{"compound": "tetragonal Cd₃Y₂P₃H₃O₁₂", "space_group": "I4mm", "method": "ML-r2SCAN", "vibrational contribution to the free energy at 600 K [meV/atom]": -8}
{"compound": "orthorhombic Ga₅As₃S₃", "space_group": "Pmm2", "system": "S antisite on the Ga site (S_Ga)", "method": "ML-DD-RSH-CAM", "remark": "further charges may be stable", "donor ionization energy (+/0) [eV]": 1.36}
{"compound": "triclinic Fe₅ZnVTi₄Hf₅", "space_group": "P1", "method": "ML-r2SCAN", "magnetic moment [μ_B/atom]": 0.007}
{"compound": "trigonal Al₅AgBa₇Se₁₅", "space_group": "P31c", "method": "ML-r2SCAN+rVV10 shifted to the HSE06 gap", "Abbe coefficient": 15.4}
{"compound": "trigonal Os₈YSc₃", "space_group": "P3m1", "method": "ML-r2SCAN", "theoretical density [g cm⁻³]": 14.4}
{"compound": "orthorhombic ZnSAl₂Si₂", "space_group": "Amm2", "method": "ML-r2SCAN", "magnetic moment [μ_B/atom]": 0.000}
{"compound": "tetragonal CoTa₄La₂Ge₃", "space_group": "P4̄m2", "method": "ML-r2SCAN", "ε″(633 nm)": 19.4}
{"compound": "monoclinic Co₂Ni₂BaSb₄", "space_group": "Pm", "method": "ML-r2SCAN", "theoretical density [g cm⁻³]": 7.64}
{"compound": "LiMnHfO3", "space_group": "R3c", "method": "ML-DD-r2SCANH with spin-orbit coupling", "minimum direct energy gap less the fundamental gap with the dielectric-dependent hybrid DD-r²SCANH [eV]": 0.066}
{"compound": "orthorhombic HgAc₇GeSe₇F₁₃", "space_group": "Cmme", "system": "300 K", "method": "ML-r2SCAN", "phonon thermal conductivity parallel to c [W/mK]": 1.16}
{"compound": "AgPdSbSe3", "space_group": "P212121", "method": "ML-r2SCAN+rVV10", "energy difference between the first and second conduction bands [eV]": 0.09}
{"compound": "Fe2PtGe", "space_group": "P4/mmm", "method": "ML-r2SCAN", "ε″(633 nm)": 19.4}
{"compound": "hexagonal Al₆LaHf₂", "space_group": "P6/mmm", "method": "ML-r2SCAN", "largest principal plasma frequency [eV]": 5.78}
{"compound": "cubic hafnium carbide (100) deposited on hexagonal molybdenum ditelluride (0001)", "method": "ML-r2SCAN+rVV10", "shortest distance across the interface [Å]": 3.20}
{"compound": "tetragonal Fe₅Y₂P₂", "space_group": "P4/mmm", "method": "ML-r2SCAN", "DFT+SOC formation energy [eV/atom]": -0.49}
{"compound": "monoclinic InIr₆B₅", "space_group": "C2/m", "method": "ML-r2SCAN", "imaginary part of the interband dielectric function at 1 eV": 25.2}